Crystal & Space group & Case & Functional & Remark & Result \\
\hline
Zn2Ti3O8 & P63mc & (21-30) surface, from the bulk band edges & ML-r²SCAN & - & ionisation energy 7.28 eV \\
NbTiSrRbO6 & No. 8 & - & ML-r²SCAN & - & conduction-band effective mass 0.70 mₑ \\
PtMnNd2O6 & No. 25 & - & ML-r2SCAN+U & without LO-TO splitting & highest-frequency Γ mode without LO–TO splitting 632 cm⁻¹ \\
MgGe(BO3)2 & R-3 & - & ML-r2SCAN+U and HSE06 & - & electronic part of the relative permittivity (εel) 3.05 \\
Ho2LaLi3B6F30 & No. 11 & diffusion of interstitial Li, ion charge: 1, path: the easiest & ML-r2SCAN on a learned potential's paths & - & migration barrier 0.66 eV \\
LiBSe2 & I-42d & (110) surface & ML-r²SCAN & - & ionisation energy 5.71 eV \\
VGe2 & No. 70 & (131) face & ML-r2SCAN+rVV10 & - & E_surf 1.54 J/m2 \\
GaNbO4/Ge gate stack & - & - & ML-r2SCAN with hybrid band edges & a learned potential made the glass; this method failed a lab check & electron injection barrier 1.40 eV \\
ZrSiSe–HfSe2 monolayer interface & - & - & ML-r2SCAN+rVV10 with HSE06 band edges & this method failed a lab check & ΦBn 0.31 eV \\
I-42d CuGaS2(110) with a P-3m1 SrZn2P2(10-11) overlayer & - & - & ML-r2SCAN+rVV10 with HSE06 band edges & - & ΔEv (SrZn2P2 relative to CuGaS2) 0.69 eV \\
Li4InTi3S8 & Cm & - & ML-r²SCAN & - & hole eff. mass 3.11 mₑ \\
C8H12N2O4 & No. 12 & - & ML-r2SCAN+rVV10 & - & estimated band-gap energy 3.88 eV \\